These calculated values have been blurred a little, so none is exact

Crystal; Space group; Case; Functional; Result
4H-SiC; P6_3mc; N-on-C substitution adjacent to an O-on-C substitution; approximate DFT-HSE06; binding energy E_b for neutral defects (> 0 is attractive) 0.17 eV
C54 TiSi2; -; migration of the Ge_{Ti}–V_{Ti} pair; approximate DFT-r2SCAN; migration energy (E_m) parallel to [1 0 -1] 3.19 eV
wurtzite GaN; P6_3mc; As-on-N substitution adjacent to a S-on-N substitution; approximate DFT-HSE06; binding energy E_b for As_{N}^1+ + S_{N}^1+ -> (As_{N}-S_{N})^2+ (> 0 is attractive) -0.47 eV
diamond-cubic Ge; Fd-3m; substitutional Al adjacent to substitutional Si; approximate DFT-HSE06; binding energy E_b for Al_{Ge}^1- + Si_{Ge}^0 -> (Al_{Ge}-Si_{Ge})^1- (> 0 is attractive) 0.07 eV